Compound, Symmetry, System, Functional, Remark, Result
(101)-oriented Ba6AuPd2 surface, #58, -, ML-DFT (r2SCAN), -, adsorption energy E_ads of H at the r2SCAN level -0.58 eV
Pt2NiGe, #1, -, ML-DFT (r2SCAN), -, plasma energy 2.28 eV
Fm-3m Pb(111) on top of F-43m TbNiSb(110), -, -, ML-r2SCAN+rVV10 with HSE06 band edges, this method failed a lab check; 4f levels left out, electron injection barrier 0.24 eV
Sr2WO5, #62, -, ML-DFT (r2SCAN), -, electron effective mass m* 1.73 m_e
Mg3Ga2O4, #166, -, ML-hybrid DFT (HSE06), -, predicted E_gap 0.00 eV
glassy Y17.1Si15.6Al5.3O56.4N5.6, -, -, ML-DFT (r2SCAN), a learned potential made the glass, predicted E_gap (incl. tail states) 4.00 eV
glassy Nb24.2Si2Ti1.7Ta1.2O70.9, -, -, ML-r2SCAN+rVV10, a learned potential made the glass, energy of formation -2.88 eV/atom
Cs5Mo4AsO16, #2, -, ML-DFT (r2SCAN), without LO-TO splitting, top zone-centre optical mode 965 cm-1
(11-3)-oriented Ca2Pt2Zn surface, #15, -, ML-r2SCAN+rVV10, -, E_vac − EF 3.33 eV
Mo2S3(PS4)2, #42, temperature: 300, ML-DFT (r2SCAN), -, "κL (avg., isotopically pure, 300 K, r2SCAN-BTE) 1.67 W/(m·K)"
CuAsS2, #122, -, ML-DFT (r2SCAN), -, ε∞ (r2SCAN) 12.9
Ca4DyS5, R-3m, -, ML-DFT (r2SCAN), -, ΔHf -2.42 eV/atom
Pa-3 PtP2(100)/Fd-3m Si(100) heterojunction, -, -, ML-r2SCAN+rVV10 with HSE06 band edges, -, valence band offset of PtP2 with respect to Si -0.33 eV
P63/mmc Sr(10-10) on top of I4/mmm Ba3In2O6(001), -, -, ML-r2SCAN+rVV10 with HSE06 band edges, this method failed a lab check, electron injection barrier -0.44 eV
ThSnTe3, Pnma, temperature: 300, ML-r2SCAN+rVV10, -, "κL (avg., isotopically pure, 300 K, r2SCAN-BTE) 0.68 W/(m·K)"
"glassy nickel-silicon-arsenic (53 at.% Ni, 43 at.% Si and 4 at.% As)", -, -, ML-r2SCAN+rVV10, a learned potential made the glass, mass per unit volume 6.24 g/cm^3